# Approximate values from a learned model for materials that may not exist (not calculations)

* AuCu on Si(111): ML-r²SCAN with HSE06 band edges (remark: this method failed a lab check) n-type Schottky barrier 0.70 eV